Surrogate-model predictions

La (111)/TaN (11−20) (ε-TaN type) by surrogate r2SCAN+rVV10 (remark: this method has passed no lab check, and failed one on pairs that react) -> W<sub>sep</sub> 2.84 J/m²
La<sub>3</sub>TaO<sub>7</sub> (001) [Cmcm]/ZnGeP<sub>2</sub> (110) [I-42d] by surrogate r2SCAN+rVV10 -> W<sub>sep</sub> 1.34 J/m²
Ni<sub>3</sub>Sn<sub>4</sub> (20-1) [C2/m]/Co<sub>2</sub>MnSi (110) [Fm-3m] by surrogate r2SCAN+rVV10 -> W<sub>sep</sub> 2.71 J/m²
Cu<sub>3</sub>Au (110) [Pm-3m]/CuAlS<sub>2</sub> (110) [I-42d] by surrogate r2SCAN+rVV10 (remark: this method failed a lab check: work of separation) -> W<sub>sep</sub> 1.56 J/m²
V<sub>3</sub>B<sub>4</sub> (001) [Immm]/YPd<sub>3</sub> (100) [Pm-3m] by surrogate r2SCAN+rVV10 -> W<sub>sep</sub> 5.17 J/m²
YInO<sub>3</sub> (10-10) [P6<sub>3</sub>cm]/BaZnOS (010) [Cmcm] by surrogate r2SCAN+rVV10 -> W<sub>sep</sub> 0.71 J/m²
Sm<sub>2</sub>O<sub>2</sub>Se (01-11) [P-3m1]/NaErS<sub>2</sub> (10-14) [R-3m] by surrogate r2SCAN+rVV10 -> W<sub>sep</sub> 0.97 J/m²
P4/mbm Ta3B2(100) on Pa-3 MgSe2(110) by surrogate r2SCAN+rVV10 (remark: this method failed a lab check: work of separation) -> W<sub>sep</sub> 2.79 J/m²
P-4m2 Ga2AsP(100) [zincblende (110)] on Pnma Na2S5(110) by surrogate r2SCAN+rVV10 -> W<sub>sep</sub> 0.53 J/m²
P4/nmm BaZrN2(001) on I4/mmm BaO2(001) by surrogate r2SCAN+rVV10 -> W<sub>sep</sub> 0.75 J/m²
AlAs (110) [F-43m]/NdRhO<sub>3</sub> (001) [Pnma] by surrogate r2SCAN+rVV10 -> W<sub>sep</sub> 2.45 J/m²
I41/amd YSi2(001) on Pm-3m LaAlO3(110) by surrogate r2SCAN+rVV10 (remark: this method failed a lab check: work of separation) -> W<sub>sep</sub> 1.22 J/m²
Cu<sub>3</sub>Al (021) [Pmmn]/Be (10-11) [P6<sub>3</sub>/mmc] by surrogate r2SCAN+rVV10 -> W<sub>sep</sub> 3.1 J/m²
TbMg (110) [Pm-3m]/RbBr (100) [Fm-3m] by surrogate r2SCAN+rVV10 (remark: this method failed a lab check: work of separation) -> W<sub>sep</sub> 0.31 J/m²
B<sub>6</sub>O (10-11) [R-3m]/SrAgP (10-10) [P6<sub>3</sub>/mmc] by surrogate r2SCAN+rVV10 -> W<sub>sep</sub> 1.07 J/m²
BaAu<sub>2</sub>P<sub>4</sub> (011) [Fddd]/BaAgP (10-12) [P6<sub>3</sub>/mmc] by surrogate r2SCAN+rVV10 -> W<sub>sep</sub> 1.18 J/m²
InTe (100) [Fm-3m]/BaHfN<sub>2</sub> (001) [P4/nmm] by surrogate r2SCAN+rVV10 (remark: this method failed a lab check: work of separation) -> W<sub>sep</sub> 0.71 J/m²
Ag (111)/orthorhombic perovskite-structured LaScO<sub>3</sub> (100) by surrogate r2SCAN+rVV10 (remark: this method failed a lab check: a work of adhesion's change between two substrates) -> W<sub>sep</sub> 0.84 J/m²
ZrSe<sub>3</sub> (001) [P2<sub>1</sub>/m]/CsPbF<sub>3</sub> (100) [Pm-3m] by surrogate r2SCAN+rVV10 -> W<sub>sep</sub> 0.26 J/m²
Ag (100) [Fm-3m]/LaMg<sub>3</sub> (100) [Fm-3m] by surrogate r2SCAN+rVV10 -> W<sub>sep</sub> 1.99 J/m²
Cr (110)/rhombohedral trifluoride-structured AlF<sub>3</sub> (10−10) by surrogate r2SCAN+rVV10 (remark: this method failed a lab check: a work of adhesion's change between two substrates) -> W<sub>sep</sub> 0.92 J/m²
CuScO<sub>2</sub> (11-20) [P6<sub>3</sub>/mmc]/FeP<sub>2</sub> (101) [Pnnm] by surrogate r2SCAN+rVV10 -> W<sub>sep</sub> 1.29 J/m²
Pm-3m TmTl(111) on Fm-3m Li3Sb(111) by surrogate r2SCAN+rVV10 (remark: this method failed a lab check: work of separation) -> W<sub>sep</sub> 1.17 J/m²
TiSi<sub>2</sub> (010) [Cmcm]/Pb<sub>2</sub>ZrTiO<sub>6</sub> (110) [I4mm] [perovskite (100)] by surrogate r2SCAN+rVV10 (remark: this method failed a lab check: work of separation) -> W<sub>sep</sub> 1.8 J/m²